Estimates, from a fitted model

Columns: ML-estimated melting point [K]; ML-estimated polycrystalline bulk modulus [GPa]; ML-estimated Debye temperature [kelvin]; ML-estimated tensile modulus [GPa]
Mg2N (space group No. 129): 1507, 83, 571, 110
Pt5As3: 1316, 190, 217, 120
Zr2Sc (space group No. 139): 1712, 75, 289, 90
Ga0.95In0.05Sb: 924, 55, 265, 78
KSbCl4: 539, 13.8, 159, 16
SrNi5 (space group No. 191): 1552, 118, 363, 150
niobium diphosphide (NbP2): 1929, 181, 601, 280
Pd9Pt2: 1753, 211, 266, 150